Task: estimate the ML-r2SCAN meta-GGA result for Ca₂As₂O₇ in Pm.
Answer: electron Fröhlich coupling constant 2.87

Q: What does ML-r2SCAN meta-GGA give for Ca₂Au₄GeMo₃ in P4̄m2?
A: The ρλ product along the best axis is 16.0 ×10⁻¹⁶ Ω m².

Q: What does ML-r2SCAN meta-GGA give for Pt₄RhTi₅ in P4/mmm?
A: The net spin moment is 0.001 μB per atom.

Task: estimate the ML-r2SCAN meta-GGA result for Pt2RhCu in Cmmm.
Answer: imaginary part of the dielectric constant due to interband transitions at 0.75 eV 69

Q: What does ML-r2SCAN+rVV10 give for Sn₂TeSe₂ in R3̄m?
A: The imaginary part of the dielectric constant due to interband transitions at 1 eV is 12.5.

Q: What does ML-r2SCAN meta-GGA give for PtFeRe₂ in P6̄m2?
A: The absolute spin polarisation at the Fermi level is 0.2 %.

Q: What does ML-r2SCAN and HSE06 give for ZnCaBa₄Si₄O₁₄ in P4/nmm?
A: The total IR intensity is 15711 km/mol.

Q: What does ML-r2SCAN meta-GGA give for Mn₂YSO₄ in Ibca (at a temperature of 300 K)?
A: The frequency at 90% cumulative lattice thermal conductivity is 180 1/cm.